Rough figures, taken from calculations and perturbed at random

1. AlN, O_i migration, q=-2: approximate r²SCAN migration barrier within the (0 0 1) plane 0.79 eV
2. o-HfO2 (Pca21), titanium-for-hafnium substitution: approximate HSE donor ionization energy (1+/0) 5.93 eV
3. Al, O_i migration: approximate r²SCAN migration energy (Em) for three-dimensional transport 1.33 eV
4. 4H-SiC, fluorine at an interstitial site complexed with an aluminum-for-silicon substitution: approximate HSE binding energy Eb (neutral pair from neutral constituents, energy cost of separating the pair) 3.33 eV
5. ordered Hf0.5Zr0.5O2 (Pc), lanthanum-for-hafnium substitution complexed with a lanthanum-for-hafnium substitution, ordered alloy: approximate HSE (remark: the host may rearrange around La_Hf–La_Hf(+2); La_Hf–La_Hf can rearrange into a lower defect; the host may rearrange around La_Hf(+1)) binding energy Eb (La_Hf^{•} + La_Hf^{•} → (La_Hf–La_Hf)^{••}, energy cost of separating the pair) 0.43 eV
6. quartz (SiO2) (P3221), fluorine at an interstitial site complexed with a carbon-for-oxygen substitution: approximate HSE (remark: C_O–F_i can rearrange into a lower defect) acceptor ionization energy (0/1-) 5.86 eV
7. sinoite (Si2N2O), oxygen vacancy complexed with a fluorine-for-oxygen substitution: approximate HSE binding energy Eb (Fermi level at the conduction band minimum, energy cost of separating the pair) -0.57 eV
8. InGaZnO4 (P2/m), Mg on Zn's site next to a vacancy of In, an ordered alloy: approximate HSE (remark: Mg_Zn–v_In(-2) can rearrange into a lower defect; Mg_Zn–v_In can rearrange into a lower defect) binding energy Eb (Mg_Zn^{×} + V_In′′ → (Mg_Zn–V_In)′′, energy cost of separating the pair) 0.01 eV
9. orthorhombic NiSi, diffusion of the Zn_Ni-V_Ni complex: approximate r²SCAN Em along [0 1 0] 2.05 eV
10. diamond cubic Si (Fd-3m), Pt on Si's site next to interstitial Si: approximate HSE (remark: Pt_Si–Si_i(0) has rearranged away from the named sites) binding energy Eb (neutral pair from neutral constituents, energy cost of separating the pair) 3.64 eV
11. GaN, gallium vacancy complexed with a phosphorus-for-nitrogen substitution: approximate HSE (remark: P_N–v_Ga(0) can rearrange into a lower defect; P_N–v_Ga can rearrange into a lower defect) binding energy Eb (P_N^{×} + V_Ga^{×} → (P_N–V_Ga)^{×}, energy cost of separating the pair) 2.26 eV
12. zinc-blende ZnSe (F-43m), vacancy of Zn next to a vacancy of Zn: approximate HSE (remark: v_Zn–v_Zn can rearrange into a lower defect) binding energy Eb (V_Zn′′ + V_Zn′ → (V_Zn–V_Zn)′′′, energy cost of separating the pair) -0.26 eV